These calculated values have been blurred a little, so none is exact

crystal	space group	case	theory	remark	result
α-Al2O3	-	Ca occupying one Al site as a nearest neighbour of substitutional Hf on the Al site	approximate HSE06	-	energy gain upon Ca_Al(0) + Hf_Al(+1) → Ca_Al–Hf_Al(+1) 0.41 eV
monoclinic ZrO2	P21/c	Cl-on-O substitution as a nearest neighbour of interstitial O	approximate HSE06	Cl_O–O_i(+3) has rearranged away from the named sites	+3/+1 level relative to the VBM 1.11 eV
4H-SiC	-	single O atom replacing C immediately neighbouring the C monovacancy	approximate HSE06	-	fixed-charge binding energy for O_C(+2) + v_C(+2) → O_C–v_C(+4) -1.71 eV
β-Ga2O3	-	Hf_Ga-V_Ga complex	approximate HSE06	Hf_Ga–v_Ga can rearrange into a lower defect	position of the 0/-2 level above the VBM 1.76 eV